Surrogate-model predictions

## CuZn(110)/NbC(001) interface
surrogate r2SCAN+rVV10 results
remark: this method has passed no lab check, and failed one on pairs that react
ideal work of separation: 1.94 J/m^2

## P63/mmc La(0001) on P63/mmc NiAs(10-10)
surrogate r2SCAN+rVV10 results
ideal work of separation: 2.88 J/m^2

## Ra(100)/TaB(010) stack
surrogate r2SCAN+rVV10 results
ideal work of separation: 1.76 J/m^2

## Li<sub>3</sub>NbO<sub>4</sub>(110)/cubic HfO<sub>2</sub>(110) stack
surrogate r2SCAN+rVV10 results
ideal work of separation: 1.15 J/m^2

## P-3m1 CaMg2Bi2(10-11) on Fd-3m Si(100)
surrogate r2SCAN+rVV10 results
ideal work of separation: 0.89 J/m^2

## P3121 Se(10-10) on P63/mmc Na3P(0001)
surrogate r2SCAN+rVV10 results
ideal work of separation: 1.11 J/m^2

## P6/mmm TiB2(10-11) on P-3m1 Ni2In3(01-11)
surrogate r2SCAN+rVV10 results
ideal work of separation: 2.3 J/m^2

## HfB<sub>2</sub>(0001)/Zr<sub>3</sub>Te(110) stack
surrogate r2SCAN+rVV10 results
ideal work of separation: 7.16 J/m^2

## Pm-3m TmTl(110) on R-3m Bi2GeTe4(0001)
surrogate r2SCAN+rVV10 results
remark: this method failed a lab check: work of separation
ideal work of separation: 1.22 J/m^2

## Na(110)/PbWO<sub>4</sub>(101) interface
surrogate r2SCAN+rVV10 results
remark: this method failed a lab check: a work of adhesion's change between two substrates
ideal work of separation: 0.84 J/m^2

## SnO<sub>2</sub>(110)/YPtSb(110) stack
surrogate r2SCAN+rVV10 results
ideal work of separation: 2.01 J/m^2

## Pm-3n Nb3Te(110) on Pm-3m SmRh(110)
surrogate r2SCAN+rVV10 results
ideal work of separation: 3.35 J/m^2

## TaRu(110)/CoSi<sub>2</sub>(110) stack
surrogate r2SCAN+rVV10 results
ideal work of separation: 4.4 J/m^2

## SrHfO<sub>3</sub>(101)/PtP<sub>2</sub>(100) stack
surrogate r2SCAN+rVV10 results
ideal work of separation: 1.43 J/m^2

## Pb(111)/polar orthorhombic hafnia-structured ZrO<sub>2</sub>(210) interface
surrogate r2SCAN+rVV10 results
remark: this method failed a lab check: a work of adhesion's change between two substrates
ideal work of separation: 0.6 J/m^2

## LaCu<sub>2</sub>(10-11)/RbTbSe<sub>2</sub>(0001) stack
surrogate r2SCAN+rVV10 results
remark: this method failed a lab check: work of separation
ideal work of separation: 0.42 J/m^2